Output of a DFT surrogate for materials that may not exist (not simulated directly).

[ML-HSE06 hybrid DFT] Sr2Ca3Sn5O10 in P-1, (111) surface, from the bulk band edges: ionization potential (IP) = 4.5 eV
[ML-r2SCAN+rVV10] BNH₃F₃(032) in #61, from the bulk band edges: ionization potential (IP) = 9.2 eV
[ML-r2SCAN meta-GGA] NiSCN in P63mc, (10-10) surface, from the bulk band edges: ionization potential (IP) = 5.6 eV
[ML-r2SCAN meta-GGA] BeSiAsP(011) in #24, from the bulk band edges: ionization potential (IP) = 5.0 eV
[ML-HSE06 hybrid DFT] Ba₅Dy₈Zn₄O₂₁(110) in #87, from the bulk band edges (remark: 4f levels left out): ionization potential (IP) = 4.7 eV
[ML-r2SCAN meta-GGA] IrSbSe(210) in #198, from the bulk band edges: ionization potential (IP) = 5.4 eV
[ML-HSE06 hybrid DFT] YCu2ScTe4 in P-1, (-114) surface, from the bulk band edges: ionization potential (IP) = 4.9 eV
[ML-HSE06 hybrid DFT] K3Fe(NO2)6 in Fm-3, (100) surface, from the bulk band edges: ionization potential (IP) = 6.5 eV
[ML-HSE06 hybrid DFT] Bi10H12Br10S8 in P-1, (121) surface, from the bulk band edges: ionization potential (IP) = 6.5 eV
[ML-r2SCAN+U] Na2FeBr4 in Cmmm, (110) surface, from the bulk band edges: ionization potential (IP) = 5.8 eV
[ML-HSE06 hybrid DFT] NaSiBO₄(010) in #29, from the bulk band edges: ionization potential (IP) = 8.0 eV
[ML-HSE06 hybrid DFT] Ca2As2O7 in P42/n, (101) surface, from the bulk band edges: ionization potential (IP) = 8.0 eV
[ML-r2SCAN+U] HoFeS₃(001) in #62, from the bulk band edges (remark: 4f levels left out): ionization potential (IP) = 6.0 eV
[ML-HSE06 hybrid DFT] Sc₂SO₆(100) in #136, from the bulk band edges: ionization potential (IP) = 8.6 eV
[ML-HSE06 hybrid DFT] ScMg₂NbN₄(010) in #31, from the bulk band edges: ionization potential (IP) = 5.5 eV
[ML-r2SCAN+rVV10] zirconium triselenide (ZrSe₃) in #11, (10-1) slab, from the bulk band edges: ionization potential (IP) = 5.3 eV